monolayer PbI2 supported on Td-WTe2 | ML-r2SCAN+rVV10 with HSE06 band edges (remark: this method failed a lab check) | ΦBn 0.41 eV
monolayer SnSe2 on Cu(100) | ML-r2SCAN+rVV10 with HSE06 band edges (remark: this method failed a lab check) | ΦBn 0.14 eV
monolayer WSSe (S side down) supported on Sn(100) | ML-r2SCAN+rVV10 with HSE06 band edges (remark: this method failed a lab check) | ΦBn 0.49 eV
monolayer MoSe2 supported on In(001) | ML-r2SCAN+rVV10 with HSE06 band edges (remark: this method failed a lab check) | ΦBn 0.53 eV
monolayer PdSe2 supported on TiC(100) | ML-r2SCAN+rVV10 with HSE06 band edges (remark: this method failed a lab check) | ΦBn 0.93 eV
monolayer MoSi2N4 supported on As(01-12) | ML-r2SCAN+rVV10 with HSE06 band edges (remark: this method failed a lab check) | ΦBn 0.78 eV
monolayer PtTe2 supported on Mo(110) | ML-r2SCAN+rVV10 with HSE06 band edges (remark: this method failed a lab check) | ΦBn 1.01 eV
monolayer PbI2 on RuO2(110) | ML-r2SCAN+rVV10 with HSE06 band edges (remark: this method failed a lab check) | ΦBn 1.17 eV
monolayer PtSe2 supported on WSi2(110) | ML-r2SCAN+rVV10 with HSE06 band edges (remark: this method failed a lab check) | ΦBn 0.91 eV
monolayer α-In2Se3 (tetrahedral In down) supported on Ag(110) | ML-r2SCAN+rVV10 with HSE06 band edges (remark: this method failed a lab check) | ΦBn 0.11 eV
monolayer SnSe2 on Mg(10-10) | ML-r2SCAN+rVV10 with HSE06 band edges (remark: this method failed a lab check) | ΦBn 0.04 eV
monolayer GeSe supported on CoSi2(111) | ML-r2SCAN+rVV10 with HSE06 band edges (remark: this method failed a lab check) | ΦBn 1.16 eV
monolayer GaS supported on TiN(110) | ML-r2SCAN+rVV10 with HSE06 band edges (remark: this method failed a lab check) | ΦBn 0.87 eV
monolayer α-In2Se3 (octahedral In down) supported on Mg(0001) | ML-r2SCAN+rVV10 with HSE06 band edges (remark: this method failed a lab check) | ΦBn -0.30 eV
monolayer PbI2 supported on ZrSiSe | ML-r2SCAN+rVV10 with HSE06 band edges (remark: this method failed a lab check) | ΦBn 0.70 eV
monolayer Bi2Se3 on Ru(10-11) | ML-r2SCAN+rVV10 with HSE06 band edges (remark: this method failed a lab check) | ΦBn -0.52 eV
monolayer InSe supported on 1T-TaSe2 | ML-r2SCAN+rVV10 with HSE06 band edges (remark: this method failed a lab check) | ΦBn 0.84 eV
monolayer ZrS3 on RhTe2 | ML-r2SCAN+rVV10 with HSE06 band edges (remark: this method failed a lab check) | ΦBn 0.48 eV
monolayer ZrNCl on CuZn(110) | ML-r2SCAN+rVV10 with HSE06 band edges (remark: this method failed a lab check) | ΦBn 0.26 eV
monolayer MoTe2 supported on Ag(110) | ML-r2SCAN+rVV10 with HSE06 band edges (remark: this method failed a lab check) | ΦBn 0.40 eV
monolayer PtS2 supported on NbS2 | ML-r2SCAN+rVV10 with HSE06 band edges (remark: this method failed a lab check) | ΦBn 1.78 eV
monolayer α-In2Se3 (tetrahedral In down) supported on Zn(0001) | ML-r2SCAN+rVV10 with HSE06 band edges (remark: this method failed a lab check) | ΦBn 0.24 eV
monolayer ZrSe2 supported on Nb2CS2 | ML-r2SCAN+rVV10 with HSE06 band edges (remark: this method failed a lab check) | ΦBn 0.74 eV
monolayer SnS supported on Cu(111) | ML-r2SCAN+rVV10 with HSE06 band edges (remark: this method failed a lab check) | ΦBn 0.90 eV